Approximate values from a learned model

Calculations on Na6NiCl8 [P21212] with ML-r2SCAN+U+rVV10 yield a hole effective mass along the c axis of 6 mₑ.
Calculations on Sr2SiS4 [Pnma] with ML-r2SCAN+rVV10 yield a hole effective mass along the c axis of 2.6 mₑ.
With ML-r2SCAN+rVV10, we obtain for Li6Sc2Sn3Se9S4 [Cmc2_1] a hole effective mass along the c axis of 3 mₑ.
Calculations on AgCu7Ga8O16 [C2/m] with ML-r2SCAN yield a hole effective mass along the c axis of 8 mₑ.
Calculations on RbNa(OH)2 [I4/mcm] with ML-r2SCAN yield a hole effective mass along the c axis of 6 mₑ.
Calculations on KNaF4 [I4/mcm] with ML-r2SCAN yield a hole effective mass along the c axis of 11 mₑ.
Calculations on BaBi(PO4)2 [P-3] with ML-r2SCAN yield a hole effective mass along the c axis of 5 mₑ.
Calculations on CsRbAgSb [P-3m1] with ML-r2SCAN+rVV10 yield a hole effective mass along the c axis of 2.8 mₑ.
With ML-r2SCAN, we obtain for Lu2TiS5 [C2/m] a hole effective mass along the c axis of 0.4 mₑ.
Calculations on Li6MgO4 [P4_2/nmc] with ML-r2SCAN+U yield a hole effective mass along the c axis of 4 mₑ.
With ML-r2SCAN+rVV10, we obtain for Cs9In5As4P4 [I-42m] a hole effective mass along the c axis of 3 mₑ.
With ML-r2SCAN, we obtain for LiZn(SO4)Br [Pnma] a hole effective mass along the c axis of 6 mₑ.
Calculations on Ba3IrO6 [P2_1/c] with ML-r2SCAN yield a hole effective mass along the c axis of 5 mₑ.
Calculations on C3H10CdCl2O2Se [Pna21] with ML-r2SCAN+rVV10 yield a hole effective mass along the c axis of 4 mₑ.
Calculations on LiMnRhF6 [P-31c] with ML-r2SCAN yield a hole effective mass along the c axis of 9 mₑ.
With ML-r2SCAN, we obtain for MgAs2O4 [P2_1/c] a hole effective mass along the c axis of 2.4 mₑ.
Calculations on Cs2Be3Fe2H12 [C2/c] with ML-r2SCAN yield a hole effective mass along the c axis of 13 mₑ.
Calculations on Ca(SbF6)2 [P-4m2] with ML-r2SCAN+rVV10 yield a hole effective mass along the c axis of 15 mₑ.
With ML-r2SCAN, we obtain for Ge2SnS6 [Ibam] a hole effective mass along the c axis of 1.6 mₑ.
With ML-r2SCAN, we obtain for Ta9Cr6Si8PO49 [I-4] a hole effective mass along the c axis of 9 mₑ.
Calculations on Al2TlHgS5 [P-1] with ML-r2SCAN yield a hole effective mass along the c axis of 2.1 mₑ.
With ML-r2SCAN, we obtain for TlPrMo2O8 [Pbcn] a hole effective mass along the c axis of 4 mₑ.
With ML-r2SCAN+rVV10, we obtain for H21C29BrCl4O3 [R-3] a hole effective mass along the c axis of 7 mₑ.
Calculations on Ba3ScMo2O9 [Cm] with ML-r2SCAN+U yield a hole effective mass along the c axis of 4 mₑ.